Machine-learning estimates, not calculations

Within surrogate r²SCAN+rVV10, cubic BaZrO$_3$(100) on top of hexagonal Sc$_2$O$_2$S(0001) is found to have a work of separation of 1.36 J/m².
hexagonal ZrNi$_3$(0001) on top of hexagonal BeO(10$\bar{1}$0) was studied in surrogate r²SCAN+rVV10 (remark: this method failed a lab check: work of separation), where its work of separation equals 1.92 J/m².
Within surrogate r²SCAN+rVV10, hcp Os(0001) on top of trigonal MgI$_2$(0001) (remark: this method failed a lab check: work of separation) is found to have a work of separation of 0.44 J/m².
cubic InAs(110) on top of cubic CaSe(100) was studied in surrogate r²SCAN+rVV10, where its work of separation equals 0.5 J/m².